formula  space group  method  result
Cr<sub>2</sub>Be<sub>2</sub>C<sub>3</sub>  R-3m  ML-r2SCAN, quasi-harmonic to first order  mean linear thermal expansion at 300 K by r2SCAN 6.9 10⁻⁶/K
Er<sub>2</sub>SiO<sub>4</sub>Te  Pbcm  ML-r2SCAN, quasi-harmonic to first order  mean linear thermal expansion at 300 K by r2SCAN 9.7 10⁻⁶/K
Ru<sub>2</sub>Ta<sub>3</sub>  P4/nmm  ML-r2SCAN, quasi-harmonic to first order  mean linear thermal expansion at 300 K by r2SCAN 6.4 10⁻⁶/K
Pm4Ti4Pb2O17  P1  ML-r²SCAN  mean linear thermal expansion at 300 K 8.2 ppm/K
Sc<sub>3</sub>Nb<sub>5</sub>  I4/mcm  ML-r²SCAN  mean linear thermal expansion at 300 K 8.3 ppm/K
V<sub>6</sub>AlSc<sub>3</sub>Y<sub>3</sub>O<sub>24</sub>  C2/m  ML-r²SCAN  mean linear thermal expansion at 300 K 5.3 ppm/K
Zn2SSe  P-4m2  ML-r2SCAN+rVV10  mean linear thermal expansion at 300 K 7.2 ppm/K
Ga<sub>2</sub>Ge<sub>2</sub>O<sub>7</sub>  C2/c  ML-r²SCAN  mean linear thermal expansion at 300 K 2.9 ppm/K
IrTaN  P3m1  ML-r2SCAN, quasi-harmonic to first order  mean linear thermal expansion at 300 K by r2SCAN 6.1 10⁻⁶/K
Hg<sub>2</sub>GeBi<sub>4</sub>  R3m  ML-r2SCAN+rVV10  mean linear thermal expansion at 300 K 15.3 ppm/K
Sr12Pb2N6O7  P4122  ML-r²SCAN  mean linear thermal expansion at 300 K 11.9 ppm/K
Pt<sub>3</sub>RuSe<sub>6</sub>O<sub>2</sub>  Pnc2  ML-r²SCAN  mean linear thermal expansion at 300 K 6.8 ppm/K